Predictions of a model fitted to DFT for materials that may not exist (not simulated directly)

## Ca3Al11 (Immm)
ML-DFT (r2SCAN) results
predicted band gap: 0.00 eV

## FeS2(100) with a Ca4Sb2O(001) overlayer
ML-r2SCAN+rVV10 results
remark: this method failed a lab check
work of separation: 0.90 J/m²

## monoclinic CrBaTeO5F2 (P2_1/c), at 300 K
ML-DFT (r2SCAN) results
isotopically pure lattice thermal conductivity: 1.23 W/(m K)

## BeV electrode on a-SiO2
ML-DFT (r2SCAN) results
remark: a learned potential made the glass; this method failed a lab check
effective work function: 3.93 eV

## ScAs deposited on AlGaSb2(001)
ML-DFT (r2SCAN) results
interface energy: 0.86 J/m²

## triclinic MnCa2SrN3 (P-1)
ML-r2SCAN and HSE06 results
electronic permittivity: 6.59

## monoclinic Ru2CaSr3O9 (P2_1/c)
ML-GW (G₀W₀@r2SCAN) results
predicted band gap: 2.19 eV

## monoclinic VTiO4 (C2/m)
ML-PBEsol+U results
static dielectric constant: 26.7

## tetragonal AgPd2Zr2 (P4/mbm)
ML-DFT (r2SCAN) results
formation energy: -0.56 eV/atom

## cubic In27SbP26 (F-43m)
ML-hybrid DFT (HSE06) results
predicted band gap: 1.29 eV

## amorphous Ta60Sc25Hf15 oxide
ML-r2SCAN+rVV10 results
remark: a learned potential made the glass
Young's modulus: 110 GPa

## orthorhombic GaLa3O6 (Cmc2_1), Cr_Ga center
ML-r2SCAN with HSE06 band edges results
remark: further charges may be stable
transition level above valence band (+1/0): 3.45 eV

## trigonal USrRbCl6 (P-31c)
ML-hybrid DFT (HSE06) results
predicted band gap: 3.23 eV

## CsHgSnS3 (P-6)
ML-hybrid DFT (HSE06) results
electronic permittivity: 4.75

## tetragonal CuLiO (I4/mmm), at 300 K
ML-DFT (r2SCAN) results
isotopically pure lattice thermal conductivity: 8.0 W/(m K)

## rhombohedral SnGa2CaO6 (R-3)
ML-DFT (r2SCAN) results
electron effective mass: 0.36 m_e